Surrogate-model predictions

surrogate r2SCAN+rVV10 predicts that Pnnm PtGe2(010) on Pm-3m NbO(100) has an ideal work of separation (W_sep) of 2.8 J m⁻².
surrogate r2SCAN+rVV10 gives CaAg(001) on Fe₃O₄(111) an ideal work of separation (W_sep) of 2.1 J m⁻².
surrogate r2SCAN+rVV10 predicts that Pt₂Ge₃(001) on La₂O₂S(0001) (remark: this method failed a lab check: work of separation) has an ideal work of separation (W_sep) of 1.1 J m⁻².
surrogate r2SCAN+rVV10 gives Cr₃Si(100) on Nb₃Pt(100) an ideal work of separation (W_sep) of 4.6 J m⁻².